Compound	Symmetry	Theory	Remark	Predicted energy gap [eV]
GaRa₂CuO₆	Ibca	ML-r2SCAN+U	-	0.70
SrBaIBrF₂	P4/nmm	ML-r2SCAN	-	4.86
LaSP₃O₁₂	R-3	ML-r2SCAN	-	4.83
lithium peroxide	P-6	ML-r2SCAN	-	2.91
As₂O₇	P-1	ML-r2SCAN+rVV10	-	2.45
SrHfS3	R3c	ML-r2SCAN	-	2.03
AgLa₂Ba	P4mm	ML-r2SCAN	-	0.00
Zn₂SrSb₂	P-3m1	ML-r2SCAN	-	0.00
WAgO₂	Pmmm	ML-r2SCAN	-	0.00
RhTh₂As	Cmcm	ML-r2SCAN	-	0.00
BaIr2Zn3	P6/mmm	ML-r2SCAN	-	0.00
MgNi₈Si₂	Immm	ML-r2SCAN	-	0.00
SrRuV2WO11	Cc	ML-r2SCAN	-	0.47
ReTiCa₂O₆	P2₁/c	ML-r2SCAN+rVV10	-	0.52
Zn₈Ni₂Sr	Pbam	ML-r2SCAN	-	0.00
Nd2Nb3Si4	P-1	ML-r2SCAN	4f levels left out	0.00